Estimated by a model fitted to DFT

Within ML-estimated r²SCAN+rVV10, the P4/nmm ZrSiS (001)/Cmcm ZrSi (001) interface is found to have an interface separation energy of 1.34 J/m2.

Within ML-estimated r²SCAN+rVV10, the P63/mcm Ta5N6 (0001)/C2/c ZnSiO3 (100) interface (remark: this method failed a lab check: work of separation) is found to have an interface separation energy of 3.58 J/m2.

the Fm-3m NbN (100)/I4/mcm Mo5Si3 (101) interface was studied in ML-estimated r²SCAN+rVV10, where its interface separation energy equals 2.69 J/m2.

the P63/mmc Er (0001)/P-3m1 HfS2 (0001) interface was studied in ML-estimated r²SCAN+rVV10 (remark: this method failed a lab check: work of separation), where its interface separation energy equals 2.62 J/m2.